Estimated by a model fitted to DFT

According to surrogate r2SCAN+rVV10, α-Co2Si(001) grown on orthorhombic V2B3(010) has a work of separation per unit area of 4.86 J/m2.

At the surrogate r2SCAN+rVV10 level, trigonal TiTe2(0001) grown on face-centered cubic Ag(100) shows a work of separation per unit area of 1.03 J/m2.

At the surrogate r2SCAN+rVV10 level, cubic ZnSe(110) grown on orthorhombic Sr2Ta2O7(010) shows a work of separation per unit area of 0.75 J/m2.

According to surrogate r2SCAN+rVV10, tetragonal Pd4Se(100) grown on palmierite-type Ba3V2O8(01-12) (remark: this method failed a lab check: work of separation) has a work of separation per unit area of 0.92 J/m2.

At the surrogate r2SCAN+rVV10 level, post-perovskite CaPtO3(001) grown on cubic RbCl(100) shows a work of separation per unit area of 0.71 J/m2.

According to surrogate r2SCAN+rVV10, orthorhombic NiSi(001) grown on monoclinic BiVO4(010) (remark: this method failed a lab check: work of separation) has a work of separation per unit area of 1.47 J/m2.

At the surrogate r2SCAN+rVV10 level, Pa-3 MgTe2(110) on F-43m TiNiSn(110) shows a work of separation per unit area of 2.09 J/m2.

According to surrogate r2SCAN+rVV10, I4/mcm CoSn2(100) on I4/mcm Ta2Ni(101) has a work of separation per unit area of 3.39 J/m2.